Values estimated by a neural network (not calculations).

Q: What does ML-r2SCAN meta-GGA give for HfO$_{2}$ covered by largely disordered TaY, with 4.5 O/nm² at the interface (remark: a learned potential made the glass)?
A: The work of adhesion W$_{ad}$ for rigid separation is 3.88 J/m2.

Q: What does ML-r2SCAN meta-GGA give for ZrO$_{2}$ covered by TiSi (remark: a learned potential made the glass)?
A: The work of adhesion W$_{ad}$ for rigid separation is 2.46 J/m2.

Q: What does ML-r2SCAN meta-GGA give for Mo3Si on amorphous HfSiO4 (remark: a learned potential made the glass)?
A: The work of adhesion W$_{ad}$ for rigid separation is 1.29 J/m2.

Task: estimate the ML-r2SCAN meta-GGA result for HfO$_{2}$ covered by BaSr (remark: a learned potential made the glass).
Answer: work of adhesion W$_{ad}$ for rigid separation 2.41 J/m2